# A fitted model's guesses for known or invented materials (not first-principles results)

With ML-r2SCAN+rVV10 with HSE06 band edges, we obtain for the point defect Se_Cd in Cd4S3Se (space group Pmn21) (in the growth that favours it most) (remark: further charges may be stable) a defect formation energy with E_F halfway between the VBM and CBM of 1.7 eV.
With ML-r2SCAN with HSE06 band edges, we obtain for the point defect P_O in neodymium pyrosilicate (space group P21/c) (in the growth that favours it most) (remark: further charges may be stable) a defect formation energy with E_F halfway between the VBM and CBM of 3.0 eV.
With an ML model of the study of a defect (r2SCAN, against HSE06's band edges, with one trapped carrier's self-interaction removed), we obtain for the point defect F_S in hafnium oxysulfide (space group P213) (remark: further charges may be stable) an E_f(defect) at E_F = (E_V + E_C)/2 for the most favorable chemical potentials of 0.2 eV.
Calculations on C on O's site in GeB4O7 (space group Pmn21) with an ML model of the study of a defect (r2SCAN, against HSE06's band edges, with one trapped carrier's self-interaction removed) (remark: further charges may be stable) yield an E_f(defect) at E_F = (E_V + E_C)/2 for the most favorable chemical potentials of 3.1 eV.
With ML-r2SCAN+rVV10 with HSE06 band edges, we obtain for the point defect Al_In in Al5Ga6In9Sb20 (space group Imm2) (in the growth that favours it most) (remark: further charges may be stable) a defect formation energy with E_F halfway between the VBM and CBM of 0.0 eV.
Calculations on the point defect Ru_O in AgTaO3·H2O (space group Pnma) (in the growth that favours it most) with ML-r2SCAN+rVV10 with HSE06 band edges (remark: further charges may be stable) yield a defect formation energy with E_F halfway between the VBM and CBM of 5.8 eV.
Calculations on the point defect Al_Zn in O4TeZn (space group P2/c) (in the growth that favours it most) with ML-r2SCAN with HSE06 band edges (remark: further charges may be stable) yield a defect formation energy with E_F halfway between the VBM and CBM of -0.6 eV.
With ML-r2SCAN with HSE06 band edges, we obtain for F on O's site in Sr2O(CN2) (space group R-3m) (in the growth that favours it most) (remark: further charges may be stable) a defect formation energy with E_F halfway between the VBM and CBM of -0.5 eV.
Calculations on the point defect N_Se in SeTeZn2 (space group P3m1) (in the growth that favours it most) with ML-r2SCAN+rVV10 with HSE06 band edges (remark: further charges may be stable) yield a defect formation energy with E_F halfway between the VBM and CBM of 1.6 eV.
With ML-r2SCAN+rVV10 with HSE06 band edges, we obtain for Ho on Sr's site in BaSr2As2 (space group P-3m1) (in the growth that favours it most) (remark: further charges may be stable) a defect formation energy with E_F halfway between the VBM and CBM of 0.3 eV.
Calculations on Hf on Y's site in SrYF5 (space group C2/c) (in the growth that favours it most) with ML-r2SCAN with HSE06 band edges (remark: further charges may be stable) yield a defect formation energy with E_F halfway between the VBM and CBM of -2.3 eV.
Calculations on the point defect As_Si in silicon(IV) sulfide (space group Ibam) (in the growth that favours it most) with ML-r2SCAN+rVV10 with HSE06 band edges (remark: further charges may be stable) yield a defect formation energy with E_F halfway between the VBM and CBM of 1.3 eV.